Machine-learning estimates, not calculations

Crystal, Functional, Remark, Result
film of Tc(0001) on HfN(100), estimated r2SCAN+rVV10, -, ideal work of separation (W_sep) 3.6 J m-2
film of NdZn(100) on CrO₂(100), estimated r2SCAN+rVV10, -, ideal work of separation (W_sep) 3.8 J m-2
film of Sc₅Ge₃(101̄1) on Zr₅Si₃(101̄1), estimated r2SCAN+rVV10, -, ideal work of separation (W_sep) 3.2 J m-2
film of BaNb₄O₆(001) on TaC(100), estimated r2SCAN+rVV10, -, ideal work of separation (W_sep) 1.2 J m-2
film of Cr₃C₂(001) on CuS(0001), estimated r2SCAN+rVV10, -, ideal work of separation (W_sep) 3.7 J m-2
I4/mmm Gd2BiO2(001) on I-42d CuPN2(101), estimated r2SCAN+rVV10, this method failed a lab check: work of separation, ideal work of separation (W_sep) 3.1 J m-2
Ce(111) on Li3PO4(010) (lithiophosphate structure), estimated r2SCAN+rVV10, this method failed a lab check: a work of adhesion's change between two substrates, separation work 0.8 J m-2
film of HfRu(110) on GaAs(110), estimated r2SCAN+rVV10, this method failed a lab check: work of separation, ideal work of separation (W_sep) 2.6 J m-2